Estimated by a model fitted to DFT

Formula & Space group & System & Method & Result \\
\hline
c-In2O3 & - & Be_In-Ga_In pair & surrogate HSE06 & energy lowering upon pairing, Be_In(+1) + Ga_In(0) → Be_In–Ga_In(+1) 0.23 eV \\
rutile TiO2 & P42/mnm & As_Ti-Si_Ti pair & ML-HSE06 & binding energy in the neutral charge state 0.09 eV \\
tetragonal SrTiO3 & - & Li occupying one Ti site and Cd substituting for Ti on neighbouring sites & ML-HSE06 & binding energy (positive if they attract) (between neutral defects) 0.72 eV \\
c-Si & - & first-neighbour pair formed by an extra C atom between lattice sites and Cr at an interstitial site & estimated HSE06 & energy gain upon C_i(0) + Cr_i(+1) → C_i–Cr_i(+1) 1.31 eV \\
monoclinic ZrO2 & - & Se on O's site next to a vacancy of Zr & estimated HSE06 & binding energy (positive if they attract) (Se_O(0) + v_Zr(0) → Se_O–v_Zr(0)) 4.41 eV \\
rutile GeO2 & - & N in place of one O atom beside a Ca_Ge substitution & ML-estimated HSE06 & charge-conserving binding energy for Ca_Ge(0) + N_O(+3) → Ca_Ge–N_O(+3) 3.59 eV \\
α-quartz SiO2 & P3221 & nearest-neighbor pair of Se replacing an O atom and P substituting for Si & ML-estimated HSE06 & energy released by the reaction P_Si(+1) + Se_O(+1) → P_Si–Se_O(+2) -1.09 eV \\
B4 ZnO & - & Mg at a Zn site next to a Be interstitial & ML-predicted HSE06 & binding energy (positive if they attract) (Mg_Zn(0) + Be_i(+2) → Mg_Zn–Be_i(+2)) 0.02 eV \\
crystalline InGaZnO4, with Ga and Zn ordered in rows & - & Na_i defect paired with Sr on the Ga sublattice at nearest-neighbour distance & ML-predicted HSE06 & binding energy at E_F = the conduction band's bottom 0.53 eV \\
wurtzite GaN & P63mc & La_Ga-Be_i pair & ML-estimated HSE06 & binding energy (positive if they attract) (Fermi level at the conduction band's bottom) 0.44 eV \\
hafnon (HfSiO4) & - & La_Hf substitution paired with a W_Hf substitution & estimated HSE06 & binding energy (positive if they attract) (La_Hf(-1) + W_Hf(+1) → La_Hf–W_Hf(0)) 0.42 eV \\
4H-SiC & - & 1NN complex of substitutional Al on the C site with a single Mg atom replacing Si & ML-estimated HSE06 & binding energy (positive if they attract) (Al_C(0) + Mg_Si(-2) → Al_C–Mg_Si(-2)) 0.51 eV \\
α-Al2O3 & - & Si on Al's site next to interstitial Co & ML-estimated HSE06 & binding energy evaluated at mid-gap -0.26 eV \\
zinc-blende GaP & - & nearest-neighbor pair of carbon substituting for gallium and aluminum on the gallium site & surrogate HSE06 & complex binding energy, Al_Ga(0) + C_Ga(0) → Al_Ga–C_Ga(0) 0.08 eV \\
2H-MoS2 & P63/mmc & substitutional Al on the Mo sublattice next to an O atom at an interstitial site & ML-estimated HSE06 & binding energy (positive if they attract) (Al_Mo(-1) + O_i(0) + h⁺ → Al_Mo–O_i(0)) 0.49 eV \\
bulk 2H-WSe2 & - & Ga_W-H_i complex & ML-HSE06 & binding energy, neutral complex from neutral partners 1.7 eV \\
wurtzite AlN & P63mc & silver replacing an aluminum atom next to a titanium atom occupying an aluminum site & estimated HSE06 & binding energy associated with Ag_Al(0) + Ti_Al(+1) → Ag_Al–Ti_Al(+1) 0.3 eV \\
β-Si3N4 & - & C on N's site next to Sc on Si's site & estimated HSE06 & binding energy associated with C_N(+1) + Sc_Si(0) → C_N–Sc_Si(+1) 0.53 eV \\
polar orthorhombic HfO2 & - & interstitial Cu atom directly beside one B atom in place of a host Hf atom & ML-predicted HSE06 & E_B (neutral) 5.59 eV \\
SiGe, ordered as zinc blende (the real alloy is random) & - & Al_Ge-H_i complex & ML-estimated HSE06 & E_B (neutral) 1.59 eV \\
germanium & - & Zn at a site normally held by Ge next to a single S atom replacing Ge & ML-HSE06 & energy gain upon S_Ge(+2) + Zn_Ge(-2) → S_Ge–Zn_Ge(0) 1.73 eV \\
Hf0.5Zr0.5O2 in hafnia's polar orthorhombic form, with Hf and Zr in alternate (001) planes & - & Zr vacancy paired with the Al_Zr substitutional defect at nearest-neighbour distance & ML-estimated HSE06 & binding energy for E_F pinned at the conduction band's bottom 0.06 eV \\
zinc-blende GaAs & F-43m & O at a site normally held by As next to Y at a site normally held by Ga & estimated HSE06 & equilibrium binding energy at mid-gap 0.97 eV \\
zinc-blende InP & - & substitutional Y on the In sublattice paired with a vacant In site & estimated HSE06 & complex binding energy, Y_In(0) + v_In(0) → Y_In–v_In(0) 0.24 eV \\